Neural-network predictions

Compound  Theory  Remark  Ideal work of separation [J/m2]
Pm-3n V3Si(111) on P-3m1 Ge2Sb2Te5(0001)  ML-r²SCAN+rVV10  this method failed a lab check  2.5
Im-3m Mo(100) on a P63mc AlN(10-10) substrate  ML-r²SCAN+rVV10  this method failed a lab check  2.8
C2/c LuNbO4(110) on a Cmce BaB2Se6(001) substrate  ML-r²SCAN+rVV10  this method failed a lab check  0.5
Fm-3m PbSe(110) on a F-43m GaP(111)B substrate  ML-r²SCAN+rVV10  this method failed a lab check  0.8
P4/nmm HfSiS(001) on a P41212 SiO2(101) substrate  ML-r²SCAN+rVV10  this method failed a lab check  1.3
Pm-3m VRh3(100) on a Pm-3m BaSnO3(110) substrate, lattice match 2  ML-r²SCAN+rVV10  this method failed a lab check  2.8
Pbcn CaNb2O6(110) on a F-43m AlSb(111)B substrate, lattice match 2  ML-r²SCAN+rVV10  this method failed a lab check  1.0
P3121 GaPO4(0001) on a Cmcm InPO4(010) substrate  ML-r²SCAN+rVV10  this method failed a lab check  1.5
P6/mmm FeSn(20-21) on Pm-3m SrTiO3(110)  ML-r²SCAN+rVV10  this method failed a lab check  1.0
P-4m2 InGaSb2(001) [zincblende (100)] on a R-3m KHoS2(0001) substrate, lattice match 2  ML-r²SCAN+rVV10  this method failed a lab check  0.5
P63/mmc Ti2AlC(0001) on a P3121 BeF2(10-11) substrate  ML-r²SCAN+rVV10  this method failed a lab check  1.7
I-42d CaGeN2(100) on a P-3m1 MgI2(0001) substrate  ML-r²SCAN+rVV10  this method failed a lab check  0.2
P63/mmc WS2(0001) on a Cmce Ta3I7(001) substrate  ML-r²SCAN+rVV10  this method failed a lab check  0.2
P63/mmc Nb2AlC(10-10) on a P-3m1 BaMg2Sb2(0001) substrate, lattice match 2  ML-r²SCAN+rVV10  this method failed a lab check  1.1
F-43m SiC(110) on a Pm-3m ZrIr3(100) substrate  ML-r²SCAN+rVV10  this method failed a lab check  4.7
Fm-3m KCl(100) on a Fd-3m MgAl2O4(100) substrate  ML-r²SCAN+rVV10  this method failed a lab check  0.8